# Predictions of a model fitted to DFT for materials that may not exist (not calculations)

Compound; Symmetry; Theory; Result
CoMgTe; P4/nmm; ML-r²SCAN; elastic constant (C66) 42.2 GPa
CsBiO2; C2/c; ML-r²SCAN; estimated least direct gap with spin-orbit coupling 2.63 eV
cubic Cu (100) with a cubic Li (100) overlayer, coincidence cell 4; -; ML-r2SCAN+rVV10; contact potential -1.57 eV
InSr₂SiP; P2₁/m; ML-r2SCAN+rVV10; isochoric specific heat at 298 K 0.334 J/(g K)